Estimates, from a fitted model

Columns: ML-estimated formation enthalpy [eV atom⁻¹]; ML-estimated Vickers hardness H_V [gigapascals]; ML-estimated linear coefficient of thermal expansion [10⁻⁶/K]
AlNi2 (Pmma, no. 51) -0.50 5.8 12.9
Ni0.99La0.01O -1.27 6.0 11.0
Li6CuSO7 -2.05 4.7 17.5
Ni2.79Fe0.21O4 -1.18 10 10.0
Co1.51MnGa1.49 (Fm-3m, no. 225) -0.28 5.7 14.0
O3Pb -0.61 3.7 13.1
Ti6CuO13 -3.05 9 7.7
LiNbSi2O7 (P4bm, no. 100) -2.96 9 5.7
AsI5 -0.06 0.57 35.6
ErRhO3 -2.52 13 8.1
NiCrO2 -1.70 9 8.6
InIr3 -0.06 4.8 8.2
ZnMoS4 -0.62 2.3 13.4
NbAl0.6Cu1.4 (P63/mmc) -0.23 10 10.5
Eu0.92Sr0.08S -2.46 2.7 14.3
Na2LaCl5 -2.44 0.74 28.4
Eu2Cu2MgO6 -2.42 7.8 10.4
VSiCu -0.33 6.6 11.1
SrCe0.96Y0.04O2.975 -3.53 6.7 9.1
Ba2CoF6 -3.54 2.4 18.1
AlF2 -3.18 4.5 17.2
Mg2AsHO5 -2.26 5.9 8.7
ZrCu2 (Fd-3m) -0.18 5.4 12.2
YbI2 -1.75 0.71 25.9
NaDyZn4Ge2S10 -1.03 3.6 9.8
La5CuS8 -2.24 3.5 12.0
HfMg3 0.01 1.7 16.3
Ag3As 0.03 1.5 22.5
LuBiS3 -1.24 2.0 11.2
Ho2Si2Se7 -1.25 2.6 10.2
TmMg2 -0.10 2.0 16.9
CaGa2H8 -0.13 2.1 22.1